Predictions of a model fitted to DFT for materials that may not exist (not first-principles results):

Y2Co3Cu [Cm] / ML-GGA-PBEsol / predicted band gap: 0.00 eV
Y2Cu9BiS3Cl7 [P-3m1] / ML-r2SCAN+rVV10 / predicted band gap: 0.00 eV
Ba7CdRh2O12 [R32] / ML-r²SCAN / predicted band gap: 0.16 eV
In2Se9 [C2/c] / ML-r2SCAN+rVV10 / predicted band gap: 1.04 eV